Estimates from a network trained on simulations for materials that may not exist (not calculations):

We ran ML-r2SCAN+D3 on amorphous Te$_{70}$Ge$_{17}$Mg$_{7}$Ga$_{6}$ (remark: a learned potential made the glass) and found that its formation energy is -0.07 eV/atom.
When amorphous Y$_{0.69}$Sn$_{0.24}$Ta$_{0.07}$O$_{1.01}$N$_{0.45}$ is calculated with ML-r2SCAN (remark: a learned potential made the glass), the formation energy is -2.46 eV/atom.